Machine-learning estimates, not calculations

hexagonal La₂O₃, Nb–vacancy pair moving on the La sublattice, singly negative by ML-HSE06 hybrid DFT -> migration barrier 2.07 eV
zinc-blende CdTe, Ti–vacancy pair moving on the Cd sublattice, net charge 0 by surrogate r2SCAN meta-GGA -> migration barrier 1.38 eV
orthorhombic YF₃, Pdᵢ migration, net charge 0 by surrogate r2SCAN meta-GGA -> migration barrier 0.78 eV
bixbyite In₂O₃, Mnᵢ migration, singly positive by surrogate r2SCAN meta-GGA -> migration barrier 0.65 eV
tetragonal SrTiO₃, Wᵢ migration, net charge +4 by ML-r2SCAN meta-GGA -> migration barrier 2.76 eV
4H-SiC, Sn–vacancy pair moving on the C sublattice, doubly negative by surrogate r2SCAN meta-GGA -> migration barrier 5.13 eV
zinc-blende GaP, Seᵢ migration, net charge 0 by ML-estimated r2SCAN meta-GGA -> migration barrier 0.92 eV
ordered ferroelectric HfZrO₄, Nᵢ migration, singly negative by ML-predicted HSE06 hybrid DFT -> migration barrier 1.04 eV
ZnTe (F-43m), C migration by the interstitial mechanism, zinc-blende, charge -2 by surrogate r2SCAN meta-GGA -> migration barrier 0.85 eV
cuprite Cu₂O, Niᵢ migration, doubly positive by estimated r2SCAN meta-GGA -> migration barrier 0.72 eV
α-quartz GeO₂, Srᵢ migration, doubly positive by estimated r2SCAN meta-GGA -> migration barrier 0.41 eV
bixbyite Sc₂O₃, Beᵢ migration, doubly positive by estimated r2SCAN meta-GGA -> migration barrier 1.81 eV
rutile TiO₂, Sbᵢ migration, singly positive by ML-estimated HSE06 hybrid DFT -> migration barrier 1.09 eV
bixbyite Y₂O₃, Cl–vacancy pair moving on the O sublattice, singly positive by estimated r2SCAN meta-GGA -> migration barrier 2.66 eV
θ-Al₂O₃, As–vacancy pair moving on the O sublattice, triply positive by surrogate r2SCAN meta-GGA -> migration barrier 2.64 eV
BAs (F-43m), Cr migration by the interstitial mechanism, zinc-blende, charge +2 by surrogate r2SCAN meta-GGA -> migration barrier 2.03 eV
ZnS (F-43m), Mo migration by the vacancy mechanism, zinc-blende, on Zn's site, paired with a vacancy of Zn, charge +2 by ML-estimated HSE06 hybrid DFT -> migration barrier 1.94 eV
zircon-type ZrSiO₄, Feᵢ migration, singly positive by estimated r2SCAN meta-GGA -> migration barrier 0.44 eV
β-Ga₂O₃, Auᵢ migration, triply positive by estimated r2SCAN meta-GGA -> migration barrier 1.08 eV
rock-salt TiN, Pt–vacancy pair moving on the N sublattice by ML-estimated r2SCAN meta-GGA -> migration barrier 3.62 eV
GaSb (F-43m), La migration by the interstitial mechanism, zinc-blende, charge +3 by ML-estimated r2SCAN meta-GGA -> migration barrier 1.29 eV
fcc Al, S–vacancy pair moving on the Al sublattice by ML-r2SCAN meta-GGA -> migration barrier 1.02 eV
monoclinic ZrO₂, Tiᵢ migration, triply positive by estimated r2SCAN meta-GGA -> migration barrier 2.4 eV
diamond-cubic Ge, Ru–vacancy pair moving on the Ge sublattice, net charge 0 by ML-estimated r2SCAN meta-GGA -> migration barrier 1.61 eV
zinc-blende ZnSe, Fe–vacancy pair moving on the Zn sublattice, singly negative by estimated HSE06 hybrid DFT -> migration barrier 1.42 eV
HfSiO4 (I41/amd), Nb migration by the interstitial mechanism, zircon-type, charge +3 by ML-predicted HSE06 hybrid DFT -> migration barrier 0.64 eV
GaAs (F-43m), C migration by the vacancy mechanism, zinc-blende, on As's site, paired with a vacancy of As, charge 0 by ML-predicted HSE06 hybrid DFT -> migration barrier 2.48 eV
CoSi2 (Fm-3m), Sn migration by the vacancy mechanism, fluorite-type, on Si's site, paired with a vacancy of Si by estimated r2SCAN meta-GGA -> migration barrier 2.17 eV
AlAs (F-43m), Ga migration by the vacancy mechanism, zinc-blende, on As's site, paired with a vacancy of As, charge +1 by ML-HSE06 hybrid DFT -> migration barrier 2.48 eV
diamond-cubic Si, Alᵢ migration, singly negative by ML-HSE06 hybrid DFT -> migration barrier 1.08 eV
garnet Y₃Al₅O₁₂, C–vacancy pair moving on the O sublattice, net charge 0 by estimated r2SCAN meta-GGA -> migration barrier 1.83 eV
rhombohedral LaAlO₃, Asᵢ migration, singly negative by estimated HSE06 hybrid DFT -> migration barrier 0.98 eV